formula & space group & theory & 589 nm absorption coefficient due to k-conserving transitions [per μm] \\
\hline
Sr$_2$CdO$_6$H$_6$ & P2$_1$/c & ML-r2SCAN shifted to the HSE06 gap & 0.0 \\